Surrogate-model predictions for known or invented materials (not simulated directly):

ML-r2SCAN+rVV10 predicts that K2TlPaS4 (P2/m) has an estimated spin-orbit-corrected direct band-gap energy of 0.97 eV.
ML-HSE06 gives C8H8O14Pa2Sn4 (P21/c) an estimated spin-orbit-corrected direct band-gap energy of 3.23 eV.
ML-HSE06 gives CdF7HfTl (Cmcm) an estimated spin-orbit-corrected direct band-gap energy of 6.34 eV.
ML-HSE06 predicts that ZnCa5Te6 (C2/m) has an estimated spin-orbit-corrected direct band-gap energy of 2.15 eV.